Estimates, from a fitted model

Columns: ML-estimated C_44 [GPa]; ML-estimated rigidity modulus [GPa]; ML-estimated highest phonon frequency [meV]
Au3Pt: 47, 34.5, 19
chromous oxide (CrO): 77, 63, 54
CN3: 5.9, 7.6, 320
Mn2.7Pt1.3: 110, 78, 30
Mo3Sb5.86Te1.14: 72, 62, 33
KNb(HO2)2: 17, 19.7, 320
Nb0.249Mo0.807Ni0.1Co1.844: 120, 107, 39
Sn6.1Te0.9Mo3: 58, 53, 30
Ba2GaAgO4: 32, 33.7, 84
K3MgI2Cl3: 7.4, 9.4, 36
hexagonal Na0.9K0.1Gd3F10 [P63mc, no. 186]: 36, 37.0, 63
Nb0.15Ti0.85: 43, 40.3, 33
Zn0.74Sr0.018Fe0.162Mg0.08Al1.99O4: 140, 103, 100
Ti0.95Nb0.05B1.97 [P6/mmm]: 260, 258, 110
Al0.8Co5.82Fe0.5W0.88: 140, 105, 40
MoCo2FeO6: 43, 44.2, 94
CeBr6: 4.9, 5.3, 33
Nb0.85Mo0.15: 27, 40.6, 29
SiNiCu2: 100, 63, 42
Rb3AsS3: 7.1, 7.6, 46
Sr(AsO3)2: 45, 61, 93
P4Tb: 37, 41.6, 60
Zn0.5Fe0.5Cu: 90, 44.7, 30
RbZnH3: 11, 11.3, 200